About these data: all values are estimated by a machine-learned model of the named method and are neither calculated nor measured. Some random noise has been added.

Result for Cu(111) on B-ended ZrB2(0001) (aluminium diboride structure) with a sheet density of 1.2e15 Ti atoms per cm² trapped beneath the film (remark: not checked against measurements), estimated r2SCAN level, relaxed work of separation (cost per unit area of detaching the film, with the impurity on the more favourable face): 3.81 J/m².
For a system consisting of Co(0001) deposited over 3.6 atoms of H per square nanometre on LaScO3(100) (orthorhombic perovskite structure) (remark: not checked against measurements), the estimated r2SCAN work of adhesion (energy per area to part the interface into relaxed surfaces, leaving the impurity where the energy is lower) is 1.15 J/m².
For reference, the estimated r2SCAN work of separation for CuAl2-type Ta2Si(101) covered first with B at 11.4 atoms per nm² and then with Bi(0001) (remark: not checked against measurements) is 0.39 J/m2.
Property: relaxed work of separation; system: Rh(001) deposited over 3.2 atoms/nm² of N on BaWO4(001) (scheelite structure) (remark: not checked against measurements); estimated r2SCAN value: 0.3 J/m².
When the interface between Ag(111) and Mo-ended Mo2B(001) (CuAl2 structure) containing 8.7e14 atoms/cm² of C (remark: not checked against measurements) is treated with estimated r2SCAN, the work of separation (relaxed, with the impurity staying on whichever surface gives the lower energy) is about 1.4 J/m2.
